1. Bi₃Au electrode on amorphous Al₂O₃, with 2 interfacial O atoms per nm²: ML-r2SCAN meta-GGA (remark: a learned potential made the glass) unrelaxed work of adhesion 1.3 J/m^2
2. crystalline Zr₃Pt electrode on amorphous Al₂O₃: ML-r2SCAN meta-GGA (remark: a learned potential made the glass) unrelaxed work of adhesion 3.8 J/m^2
3. W₃Re electrode on amorphous ZrO₂: ML-r2SCAN meta-GGA (remark: a learned potential made the glass) unrelaxed work of adhesion 3.2 J/m^2
4. BeTi electrode on amorphous ZrO₂: ML-r2SCAN meta-GGA (remark: a learned potential made the glass) unrelaxed work of adhesion 4.3 J/m^2